Estimates from a network trained on simulations for real and hypothetical materials (not first-principles results)

- orthorhombic IrPd2Pr2 [Cmmm, #65]: ML-DFT-r2SCAN compression modulus 107 GPa